Machine-learning estimates, not calculations

## ThIr5(0001) [P6/mmm]/MgB4(001) [Pnma] interface
ML-predicted r2SCAN+rVV10 results
remark: this method failed a lab check: work of separation
W_sep: 4.92 J/m²

## V2B3(111) [Cmcm]/FePt(101) [P4/mmm] interface
ML-predicted r2SCAN+rVV10 results
W_sep: 3.66 J/m²

## TaP(103) [I4_1md]/Ba3SnO(100) [Pm-3m] interface
ML-predicted r2SCAN+rVV10 results
W_sep: 1.75 J/m²

## Pb(111) deposited on anti-anatase-structured Mo2N(100)
ML-predicted r2SCAN+rVV10 results
remark: this method has passed no lab check, and failed one on pairs that react
W_sep: 1.73 J/m²

## Cr3C2(100) [Pnma]/Cu(100) [Fm-3m] interface
ML-predicted r2SCAN+rVV10 results
W_sep: 3.75 J/m²

## FeSn(0001) [P6/mmm]/BeO(11-20) [P6_3mc] interface
ML-predicted r2SCAN+rVV10 results
remark: this method failed a lab check: work of separation
W_sep: 0.76 J/m²

## Sb2Te(0001) [P-3m1]/LaFeO3(100) [Pnma] interface
ML-predicted r2SCAN+rVV10 results
remark: this method failed a lab check: work of separation
W_sep: 0.44 J/m²

## SrCaSi(100) [Pnma]/GdVO4(110) [I4_1/amd] interface
ML-predicted r2SCAN+rVV10 results
W_sep: 1.15 J/m²

## Nb5Te4(110) [I4/m]/RbAlF4(001) [P4/mbm] interface
ML-predicted r2SCAN+rVV10 results
remark: this method failed a lab check: work of separation
W_sep: 0.13 J/m²

## CdTe(110) [F-43m]/CsAgO(101) [I4/m] interface
ML-predicted r2SCAN+rVV10 results
W_sep: 0.47 J/m²

## P-3m1 Sm2O2S(0001) on P-3m1 La2O3(0001)
ML-predicted r2SCAN+rVV10 results
W_sep: 2.15 J/m²

## Cu2GeTe3(010) [Imm2]/TiSi(110) [Pnma] interface
ML-predicted r2SCAN+rVV10 results
W_sep: 1.28 J/m²

## Y2C(0001) [R-3m]/4H SiC(0001)A interface
ML-predicted r2SCAN+rVV10 results
remark: this method failed a lab check: work of separation
W_sep: 3.64 J/m²

## PbS(110) [Fm-3m]/AcOCl(001) [P4/nmm] interface
ML-predicted r2SCAN+rVV10 results
W_sep: 0.28 J/m²

## ZrSi(111) [Cmcm]/ThN(100) [Fm-3m] interface
ML-predicted r2SCAN+rVV10 results
W_sep: 1.72 J/m²

## TaB2(10-11) [P6/mmm]/YP(100) [Fm-3m] interface
ML-predicted r2SCAN+rVV10 results
W_sep: 1.45 J/m²

## YTaO4(010) [P2/c]/B6P(10-11) [R-3m] interface
ML-predicted r2SCAN+rVV10 results
W_sep: 2.02 J/m²

## NbSi2(10-10) [P6_222]/Sr4P2O(001) [I4/mmm] interface
ML-predicted r2SCAN+rVV10 results
remark: this method failed a lab check: work of separation
W_sep: 1.76 J/m²

## Pt2B(0001) [P6_3/mmc]/BN(110) [F-43m] interface
ML-predicted r2SCAN+rVV10 results
remark: this method failed a lab check: work of separation
W_sep: 1.37 J/m²

## CuAu(101) [P4/mmm]/TiO(20-1) [C2/m] interface
ML-predicted r2SCAN+rVV10 results
W_sep: 2.35 J/m²

## Mo(100) [Im-3m]/V5Si3(100) [I4/mcm] interface
ML-predicted r2SCAN+rVV10 results
W_sep: 5.08 J/m²

## GaGeTe(0001) [R-3m]/La2O2Te(101) [I4/mmm] interface
ML-predicted r2SCAN+rVV10 results
W_sep: 0.34 J/m²

## MnGa(001) [P4/mmm]/Yb(100) [Fm-3m] interface
ML-predicted r2SCAN+rVV10 results
W_sep: 2.3 J/m²

## P4/mbm Nb3B2(100) on Pm-3m PrHg(110)
ML-predicted r2SCAN+rVV10 results
W_sep: 2.61 J/m²

## TiSe2(0001) [P-3m1]/WB(001) [I4_1/amd] interface
ML-predicted r2SCAN+rVV10 results
W_sep: 1.02 J/m²

## SiTe2(0001) [P-3m1]/Sb(01-15) [R-3m] interface
ML-predicted r2SCAN+rVV10 results
W_sep: 0.23 J/m²

## C(0001) [P6_3/mmc]/ZrRh3(110) [Pm-3m] interface
ML-predicted r2SCAN+rVV10 results
W_sep: 1.3 J/m²

## CuAl(001) [C2/m]/NaLuS2(10-14) [R-3m] interface
ML-predicted r2SCAN+rVV10 results
remark: this method failed a lab check: work of separation
W_sep: 1.01 J/m²

## LaAsTe(001) [Pnma]/LaOF(001) [P4/nmm] interface
ML-predicted r2SCAN+rVV10 results
W_sep: 0.93 J/m²

## Fm-3m HoS(100) on Pm-3n Nb3Au(100)
ML-predicted r2SCAN+rVV10 results
W_sep: 2.21 J/m²

## Cmcm KCuO2(010) on I4/mmm BaO2(001)
ML-predicted r2SCAN+rVV10 results
W_sep: 0.24 J/m²

## Pnma Ni2Si(101) on Pnma Sn2S3(001)
ML-predicted r2SCAN+rVV10 results
remark: this method failed a lab check: work of separation
W_sep: 1.6 J/m²